Estimated by a model fitted to DFT

estimated HSE06 predicts that manganese in an interstitial position adjacent to a sodium-for-silicon substitution (Mn_i–Na_Si) in Si2N2O in Cmc2_1 has a complex binding energy for (Na_Si-Mn_i)^1+ formed from Na_Si^1- + Mn_i^2+ (isolated defects minus complex) of 3.45 eV.
ML-HSE06 predicts that a manganese-for-aluminum substitution adjacent to a boron-for-aluminum substitution (Mn_Al–B_Al) in AlN (remark: shallow levels aren't counted) has a (1+/2+) charge transition level above the VBM of 0.84 eV.
ML-HSE06 predicts that a vacancy on the nitrogen sublattice adjacent to a magnesium-for-boron substitution (V_N–Mg_B) in h-BN in P6_3/mmc (remark: shallow levels aren't counted) has a (0/1+) charge transition level above the VBM of 1.14 eV.
ML-predicted HSE06 predicts that oxygen in an interstitial position adjacent to a bismuth-for-silicon substitution (O_i–Bi_Si) in 4H-SiC in P6_3mc has a complex binding energy for (Bi_Si-O_i)^3- formed from Bi_Si^1- + O_i^2- (isolated defects minus complex) of -0.1 eV.